Q: What does ML-r2SCAN+rVV10 give for the AgGaS2(101)/Ti3O(0001) interface?
A: The shortest interfacial contact distance is 2.38 Å.

Q: What does ML-r2SCAN+rVV10 give for the ZrS(001)/ZnF2(101) interface, lattice match 4?
A: The shortest interfacial contact distance is 2.16 Å.

Task: estimate the ML-r2SCAN+rVV10 result for the FeSn2(110)/TiO2(110) [P4_2/mnm] interface, lattice match 2.
Answer: shortest interfacial contact distance 2.01 Å

Task: estimate the ML-r2SCAN+rVV10 result for C2/c GdNbO4(010) on Cc Cu2SiSe3(010).
Answer: shortest interfacial contact distance 1.75 Å

Task: estimate the ML-r2SCAN+rVV10 result for the MgAu(110)/rhombohedral LaAlO3(11-20) interface.
Answer: shortest interfacial contact distance 1.96 Å

Task: estimate the ML-r2SCAN+rVV10 result for the Er(10-11)/CaO(100) interface.
Answer: shortest interfacial contact distance 2.25 Å

Task: estimate the ML-r2SCAN+rVV10 result for the Nb2AlC(0001)/Ho2O3(110) interface.
Answer: shortest interfacial contact distance 2.06 Å

Task: estimate the ML-r2SCAN+rVV10 result for the Gd3NbO7(010)/MoSe2(0001) interface.
Answer: shortest interfacial contact distance 2.91 Å